# Properties predicted by machine learning (not first-principles results)

Task: estimate the ML-r2SCAN meta-GGA result for EuTiCr3As5 (R3m).
Answer: B0 85 GPa

Q: What does ML-r2SCAN meta-GGA give for Mg2Zr3Hf (P4mm)?
A: The B0 is 73 GPa.

Task: estimate the ML-r2SCAN meta-GGA result for ZrCeSrBaO6 (P-1).
Answer: B0 139 GPa

Task: estimate the ML-r2SCAN meta-GGA result for Al5La6InO18 (P-3m1).
Answer: B0 199 GPa

Q: What does ML-r2SCAN meta-GGA give for Fe2LuAs2 (I4/mmm)?
A: The B0 is 96 GPa.

Task: estimate the ML-r2SCAN meta-GGA result for Cr2Ni5Ir (Pbam).
Answer: B0 207 GPa

Task: estimate the ML-r2SCAN+rVV10 result for Cs2PbF6 (Fm-3m).
Answer: B0 21 GPa

Task: estimate the ML-r2SCAN meta-GGA result for RaIn9Al4 (I4/mcm).
Answer: B0 48 GPa

Task: estimate the ML-r2SCAN meta-GGA result for Tm2K2B2TeO10 (P21/c).
Answer: B0 102 GPa

Q: What does ML-r2SCAN meta-GGA give for LiErTe2 (I41/amd)?
A: The B0 is 38 GPa.

Task: estimate the ML-r2SCAN meta-GGA result for AlFeGa6 (Pm-3).
Answer: B0 79 GPa

Task: estimate the ML-r2SCAN+rVV10 result for La5Y5Co8Ag2 (R-3m).
Answer: B0 58 GPa